Crystal; Space group; Functional; Result
(1 1 2)-oriented LaMn₂Ga₂ surface; I4/mmm, tetragonal; ML-RPBE; adsorption energy of Cl by RPBE -1.8 eV
RbNaMgCl₄; Pnma, orthorhombic; ML-r2SCAN, quasi-harmonic to first order; mean linear thermal expansion at 300 K by r2SCAN 34 10⁻⁶/K